ML-r²SCAN+rVV10 predicts that a-As30Se32Sn38 (remark: a learned potential made the glass) has a Young's modulus of 31 GPa.
ML-DFT-r2SCAN gives SrPt9Fe3 intermetallic (C2/m, no. 12) a formation energy of -0.4 eV/atom.
ML-DFT-PBEsol gives lead tin oxide (PbSnO4) (P2/c, no. 13) a bulk modulus of 153 GPa.
ML-r²SCAN+rVV10 predicts that a (010)-oriented surface of Y4SiC2 (Cmcm, no. 63) has a work function of 3.3 eV.
ML-DFT-HSE06 predicts that a (110)-oriented surface of indium aluminum hafnium oxide (InAlHfO5) (P2/m, no. 10) (from the bulk band edges) has an ionization energy of 7.8 eV.
ML-r²SCAN+rVV10 with HSE06 band edges predicts that vanadium at the Se position in mercury selenide (HgSe) (P3221, no. 154) (in the growth that favours it most) (remark: further charges may be stable) has a formation energy with Fermi level in mid gap of 2.4 eV.
ML-r²SCAN+rVV10 with HSE06 band edges predicts that a GdScO3(001)/SiGe(110) stack (remark: 4f levels left out) has a valence offset (film less substrate) of -3.7 eV.
ML-DFT-r2SCAN predicts that KBaScPoO6 (F-43m, no. 216) has a formation energy of -2.3 eV/atom.
ML-r²SCAN+D3 gives a-Ge26Se74 (remark: a learned potential made the glass) a predicted gap without tail states of 1.8 eV.
ML-r²SCAN+rVV10 gives MgGa2Se4 (Pnnm) a shear modulus of 24 GPa.
ML-DFT-r2SCAN predicts that a-Si0.89B0.11O1.945 (remark: a learned potential made the glass) has a static dielectric constant of 3.7.
ML-DFT-r2SCAN gives palladium chromium ruthenium arsenide (PdCrRuAs2) (I-4m2, no. 119) a bulk modulus of 139 GPa.
ML-r²SCAN+rVV10 gives the (110) surface of BaSrIn2As2Se8 (P43) (from the bulk band edges) an ionization energy of 5.4 eV.
ML-DFT-r2SCAN predicts that lithium barium tungsten nitride (LiBa4W2N7) (P1, no. 1) has an electronic permittivity by r2SCAN of 5.2.
ML-DFT-HSE06 predicts that cesium sodium rhodium hydride (Cs2NaRhH6) (P-3m1, no. 164) has a predicted band gap of 4.3 eV.
ML-r²SCAN+D4 predicts that the (0001) surface of As12Te2Se11S11 (P31m) has a surface energy of 0.1 J/m2.
ML-DFT-r2SCAN predicts that titanium manganese iron nitride (Ti3MnFe2N6) (R-3m, no. 166) has a bulk modulus of 236 GPa.
ML-r²SCAN+rVV10 gives a-Ag13Se76Ta11 (remark: a learned potential made the glass) a density of 5.7 g/cm³.
ML-DFT-r2SCAN predicts that Ni on α-Ga2O3(11-20) has an interface energy of 2.0 J/m².
ML-r²SCAN+rVV10 gives the (11-2) surface of RbKFe2Se4 (C2) an ionization energy of 4.8 eV.
ML-r²SCAN with HSE06 band edges predicts that V3B2/GaAs(110) (remark: this method failed a lab check) has an electron barrier of 0.5 eV.
ML-DFT-r2SCAN gives a (001)-oriented surface of SrCu8Ag4 intermetallic (I4/mmm, no. 139) a surface energy of 1.1 J/m2.
ML-PBE0 gives C5A3 (Ca5Al6O14) a predicted band gap of 6.6 eV.
ML-DFT-r2SCAN gives Cd and Cu on each other's sites in Sr3Cu2Cd2As4 (P-3m1) (charge: 0) an energy to exchange two nearby atoms of 0.7 eV.
ML-DFT-r2SCAN predicts that amorphous Al37Si32Sr31 oxynitride with 18% N (remark: a learned potential made the glass) has a formation energy of -2.8 eV/atom.
ML-r²SCAN+rVV10 gives amorphous Zr83Al17 oxide (remark: a learned potential made the glass) a Young's modulus of 142 GPa.
ML-DFT-r2SCAN predicts that TaMgAg2 (Fm-3m) has a plasma energy in r2SCAN of 5.4 eV.
ML-DFT-r2SCAN gives Li3Nb3Si2GeO15 (P-1, no. 2) a hole mass of 5 m_e.
ML-DFT-r2SCAN predicts that barium strontium iridium oxide (Ba3SrIrO6) (R-3c, no. 167) has a formation energy of -2.5 eV/atom.
ML-DFT-r2SCAN predicts that amorphous Al45As32Y23 oxide (remark: a learned potential made the glass) has a predicted gap with tail states of 3.9 eV.
ML-r²SCAN+rVV10 predicts that C16H16N2OS (P-1) has a mean electron effective mass of 6 m_e.
ML-r²SCANh predicts that thallium lead oxide (Tl2Pb3O7) (C2, no. 5) has a formation energy of -0.9 eV/atom.